face-centered cubic rhodium, dilute Sn solute
functional: ML-r2SCAN
enthalpy of dissolution of the solute from its elemental form: -0.7 eV